# Predictions of a model fitted to DFT for possibly hypothetical materials (not simulated directly)

With ML-DFT (r2SCAN), we obtain for a Fe5GeRu6TaTi6(001) slab (P4mm) a work function of 4.2 eV.
With ML-hybrid DFT (HSE06), we obtain for a GaSe2Tl(110) slab (P41212) (from the bulk band edges) an ionization potential of 5.0 eV.
With ML-r2SCAN+rVV10, we obtain for a C2GeZr3(11-20) slab (P63/mmc) a surface energy of 2.4 J/m2.
With ML-DFT (r2SCAN), we obtain for B2MgSe6Sr2 (C2/m) a hole mass of 0.7 m_e.
With ML-r2SCAN+rVV10, we obtain for amorphous In2O3-SnO2-SiO2 (32.5 mol% In2O3 and 17.2 mol% SiO2, balance SnO2) (remark: a learned potential made the glass) a density of 6.2 g/cm³.
With ML-r2SCAN with hybrid band edges, we obtain for a 4H-SiC channel with a B0.8Ga0.2O1.5 dielectric (remark: a learned potential made the glass; this method failed a lab check) an electron barrier of 2.2 eV.
Calculations on Pt(111) on La2SiO5(100) (X1 oxyorthosilicate structure) with ML-r2SCAN+rVV10 with HSE06 band edges yield an electron barrier of 3.7 eV.
With ML-hybrid DFT (HSE06), we obtain for La6As3W3Se2S10 (P321) an estimated band gap of 0.7 eV.
Calculations on amorphous MgO-SnO2-In2O3 (46.2 mol% SnO2 and 7.5 mol% In2O3, balance MgO) with ML-r2SCAN+rVV10 (remark: a learned potential made the glass) yield a Young's modulus of 128 GPa.
With ML-r2SCAN with HSE06's shift, we obtain for amorphous SnO2-ZrO2 (47 mol% ZrO2, balance SnO2) (remark: a learned potential made the glass; this method failed a lab check) an estimated Tauc gap of 3.7 eV.
With ML-DFT (r2SCAN), we obtain for AlB3Ga2 (P63/mmc) a shear modulus of 64 GPa.
With ML-r2SCAN+rVV10 with HSE06 band edges, we obtain for a ZrRu(110) contact to BaB2Se6(001) (remark: this method failed a lab check) an electron barrier of 1.2 eV.
With ML-DFT (r2SCAN), we obtain for Al4Ir3Mn (Cmm2) a formation energy of -0.8 eV/atom.
Calculations on an AlTi4N3(0001) contact to barium zirconate (100) with ML-r2SCAN+rVV10 with HSE06 band edges (remark: this method failed a lab check) yield an electron barrier of 0.5 eV.
Calculations on amorphous Si0.74Ta0.26O1.88N0.16 with an ML model of a learned potential yield a density of 3.6 g/cm³.
With ML-DFT (r2SCAN), we obtain for Na4Al3Ti3O12Cl (P-43n) an electron effective mass of 1.3 m_e.
Calculations on Au3Ba4CoGa2 (P-3m1) with ML-DFT (r2SCAN) yield a shear modulus of 10 GPa.
Calculations on a ZrOs2 contact on zinc oxide (10-10) with ML-DFT (r2SCAN) yield an interface energy of -1.0 J/m².
Calculations on Mn incorporated on the In sublattice in In2Se3Si (P-1) with ML-r2SCAN+rVV10 with HSE06 band edges (remark: further charges may be stable) yield a transition level above valence band (+1/0) of 0.5 eV.
Calculations on the Ag2SiS3(001)/B3 magnesium telluride (110) heterojunction with ML-r2SCAN+rVV10 with HSE06 band edges yield a valence offset (film less substrate) of -0.1 eV.
With ML-r2SCAN+rVV10, we obtain for bilayer ScAgP2S6 (remark: this method failed a lab check) a work of separation of 0.24 J/m².
With ML-DFT (r2SCAN), we obtain for a GeHoNb(110) slab (P4/nmm) a work function of 3.4 eV.
With ML-r2SCAN+rVV10 with HSE06 band edges, we obtain for a vanadium dihydride (111) contact to cesium dichloroiodide (11-20) (remark: this method failed a lab check) an electron barrier of 1.4 eV.
With ML-DFT (r2SCAN), we obtain for a Hg2SSe(11-21) slab (P3m1) a surface energy of 0.2 J/m2.